Surrogate-model predictions for possibly hypothetical materials:

| crystal | symmetry | theory | remark | highest zone-center phonon [cm-1] |
|---|---|---|---|---|
| Y(OH)$_2$Cl | Pnma | ML-r2SCAN+rVV10 | without LO-TO splitting | 3775 |
| Ca3La6Hf2GeO18 | R3 | ML-r2SCAN meta-GGA | without LO-TO splitting | 701 |
| TlFeBr$_3$ | Pnma | ML-r2SCAN+U+rVV10 | without LO-TO splitting | 217 |
| Ca2MgUO6 | P21/c, monoclinic | ML-r2SCAN meta-GGA | without LO-TO splitting | 739 |
| Ba$_3$B$_4$Mo$_2$O$_{15}$ | R$\bar{3}$c | ML-r2SCAN meta-GGA | without LO-TO splitting | 1318 |
| HfTiCoF10 | Aea2 | ML-r2SCAN+U | without LO-TO splitting | 709 |
| ScSnSe$_{10}$ | R$\bar{3}$m | ML-r2SCAN+rVV10 | without LO-TO splitting | 284 |
| MnAl4O8H3 | R-3m | ML-r2SCAN meta-GGA | without LO-TO splitting | 2366 |
| NaClF$_2$ | R$\bar{3}$m | ML-PBEsol+U | without LO-TO splitting | 504 |
| Ca$_3$Zn$_3$As$_2$N$_2$ | P$\bar{4}$3m | ML-r2SCAN meta-GGA | without LO-TO splitting | 506 |
| Sr8PtGe2S14 | C2 | ML-r2SCAN meta-GGA | without LO-TO splitting | 421 |
| LaNi$_3$B$_2$ | P6/mmm | ML-r2SCAN meta-GGA | without LO-TO splitting | 571 |
| Sr5Cr3F19 | P1 | ML-r2SCAN+U | without LO-TO splitting | 613 |
| BaSr$_7$Sc$_4$Sb$_4$O$_{24}$ | C2/c | ML-r2SCAN meta-GGA | without LO-TO splitting | 807 |
| Cd$_2$GeSiP$_4$ | I$\bar{4}$ | ML-r2SCAN meta-GGA | without LO-TO splitting | 457 |
| Sr$_7$Mn$_4$O$_{13}$ | P2$_1$/c | ML-r2SCAN+U | without LO-TO splitting | 684 |
| Ba$_3$Sr$_2$Ca$_4$Ti$_6$O$_{21}$ | Cc | ML-r2SCAN meta-GGA | without LO-TO splitting | 808 |
| BaGeAsPS$_8$ | C2/m | ML-r2SCAN meta-GGA | without LO-TO splitting | 572 |
| ZnCo$_3$(P$_2$O$_7$)$_2$ | P2$_1$/c | ML-r2SCAN+U | without LO-TO splitting | 1220 |
| Tb(OH)$_2$Br | P2$_1$/m | ML-r2SCAN meta-GGA | without LO-TO splitting | 3775 |
| CaMn$_2$(PO$_4$)$_2$ | C2/c | ML-r2SCAN+U | without LO-TO splitting | 1142 |
| CuAuS$_4$ | P2/c | ML-HSE06+D3 | without LO-TO splitting | 478 |
| NaCa$_2$Ge$_3$O$_8$(OH) | P$\bar{1}$ | ML-r2SCAN meta-GGA | without LO-TO splitting | 2883 |
| HgCd$_2$Te$_2$O | Cmc2$_1$ | ML-r2SCAN+rVV10 | without LO-TO splitting | 421 |